Surrogate-model predictions

anti-K2NiF4-type Ca$_{4}$Bi$_{2}$O(001) deposited on tetragonal ZnF$_{2}$(100); ML-estimated r2SCAN+rVV10; work of separation per unit area: 1.06 J m-2
trigonal Ti$_{3}$O(10$\bar{1}$1) deposited on trigonal MgBe$_{2}$N$_{2}$(0001); ML-estimated r2SCAN+rVV10 (remark: this method failed a lab check: work of separation); work of separation per unit area: 1.91 J m-2
orthorhombic Pd$_{2}$B(010) deposited on orthorhombic FeAl$_{3}$Si$_{2}$(100); ML-estimated r2SCAN+rVV10; work of separation per unit area: 3.07 J m-2
P6/mmm SrPd5(0001) on P6422 TaSi2(0001); ML-estimated r2SCAN+rVV10; work of separation per unit area: 4.42 J m-2
cubic C(100) deposited on hexagonal BN(0001); ML-estimated r2SCAN+rVV10; work of separation per unit area: 0.59 J m-2
TiN(001)/Sc$_{2}$Si$_{2}$O$_{7}$(110); ML-estimated r2SCAN+rVV10 (remark: this method failed a lab check: a work of adhesion's change between two substrates); interface separation energy: 0.94 J m-2
cubic InSb(110) deposited on monoclinic LaTaO$_{4}$(001); ML-estimated r2SCAN+rVV10; work of separation per unit area: 0.4 J m-2
rhombohedral KPrO$_{2}$(10$\bar{1}$4) deposited on trigonal GaPO$_{4}$(10$\bar{1}$0); ML-estimated r2SCAN+rVV10; work of separation per unit area: 0.91 J m-2
orthorhombic LiC(101) deposited on cubic CaO(100); ML-estimated r2SCAN+rVV10; work of separation per unit area: 0.66 J m-2
orthorhombic MoGe$_{2}$(001) deposited on cubic TaN(100); ML-estimated r2SCAN+rVV10; work of separation per unit area: 2.73 J m-2
CaCu5-type YCo$_{5}$(0001) deposited on monoclinic TiO(20$\bar{1}$); ML-estimated r2SCAN+rVV10; work of separation per unit area: 3.17 J m-2
cubic ZrMo$_{2}$(110) deposited on rhombohedral Ga$_{2}$O$_{3}$(01$\bar{1}$2); ML-estimated r2SCAN+rVV10 (remark: this method failed a lab check: work of separation); work of separation per unit area: 3.01 J m-2
orthorhombic VB(010) deposited on C15 PrPt$_{2}$(110); ML-estimated r2SCAN+rVV10; work of separation per unit area: 3.99 J m-2
Zn(0001)/Li$_{3}$PO$_{4}$(110); ML-estimated r2SCAN+rVV10 (remark: this method failed a lab check: a work of adhesion's change between two substrates); interface separation energy: 0.39 J m-2
cubic YMg(110) deposited on monoclinic Nb$_{2}$Se(100); ML-estimated r2SCAN+rVV10; work of separation per unit area: 2.1 J m-2
tetragonal Ta$_{2}$Se(001) deposited on trirutile-type Bi$_{2}$MgO$_{6}$(110); ML-estimated r2SCAN+rVV10 (remark: this method failed a lab check: work of separation); work of separation per unit area: 1.65 J m-2